| Formula | Symmetry | Case | Functional | Result |
|---|---|---|---|---|
| MgCu8Bi3Pd4 | Pmmn | (102) surface | ML-RPBE | energy of hydrogen adsorption with the revised Perdew–Burke–Ernzerhof (RPBE) functional -0.2 eV |
| Co7Fe | Fm-3m, #225 | (211) surface | ML-RPBE | energy of chlorine adsorption with the revised Perdew–Burke–Ernzerhof (RPBE) functional -1.4 eV |
| Zn7Ag | Fm-3m, #225 | (111) surface | ML-BEEF-vdW, on RPBE's structures | adsorption energy ΔE_O calculated with the BEEF-vdW functional 0.5 eV |
| PtFe5B2 | I4/mcm, #140 | (101) surface | ML-RPBE | energy of hydrogen adsorption with the revised Perdew–Burke–Ernzerhof (RPBE) functional -0.5 eV |
| CuNi6Zr2 | C2/m, #12 | (20-1) surface | ML-DFT (r2SCAN) | energy of hydrogen adsorption with the regularized-restored SCAN (r²SCAN) functional -1.0 eV |
| GaY3S6 | R-3, #148 | (21-31) surface | an ML model of the study of adsorption in HSE06 (starting from r2SCAN's structures) | HSE06-calculated hydrogen adsorption energy ΔE_H 0.1 eV |
| HfTh2CGa2 | P-3m1, #164 | (01-12) surface | an ML model of the study of adsorption in HSE06+D4 (starting from r2SCAN's structures) | energy of adsorption of hydrogen from D4-corrected HSE06 -1.0 eV |
| Cu2AlSb3Te5 | P21, #4 | (001) surface | ML-RPBE | energy of hydrogen adsorption with the revised Perdew–Burke–Ernzerhof (RPBE) functional 0.6 eV |
| ordered Cr12Sn2.5Ge2.5 | Pmmn, #59 | (110) surface | an ML model of the study of adsorption in HSE06 (starting from r2SCAN's structures) | HSE06-calculated oxygen adsorption energy ΔE_O -1.4 eV |
| Cu8Ge | I4/mmm, #139 | (301) surface | ML-RPBE | ΔE_ads(OH) at the RPBE level 0.3 eV |
| Ni4MoTaHf2 | R-3m, #166 | (01-18) surface | an ML model of the study of adsorption in HSE06 (starting from r2SCAN's structures) | HSE06-calculated nitrogen adsorption energy ΔE_N -2.4 eV |
| AuLi3Se2 | Ibam, #72 | (001) surface | ML-RPBE | energy of hydrogen adsorption with the revised Perdew–Burke–Ernzerhof (RPBE) functional 1.4 eV |
| ordered Cd0.5Zn0.5Te | P321, #150 | (11-21) surface | ML-RPBE | energy of chlorine adsorption with the revised Perdew–Burke–Ernzerhof (RPBE) functional 0.2 eV |
| Ti2LaCaO6 | Pc, #7 | (11-1) surface | an ML model of the study of adsorption in HSE06+D4 (starting from r2SCAN+rVV10's structures) | energy of adsorption of hydrogen from D4-corrected HSE06 -0.7 eV |
| ZnCu3Ni6 | Cm, #8 | (111) surface | an ML model of the study of adsorption in HSE06+D4 (starting from r2SCAN's structures) | E_ads of CH3 (HSE06+D4) 0.3 eV |
| Au6Fe7Zn3Sr3 | R-3m, #166 | (0001) surface | ML-DFT (r2SCAN) | energy of hydrogen adsorption with the regularized-restored SCAN (r²SCAN) functional -0.3 eV |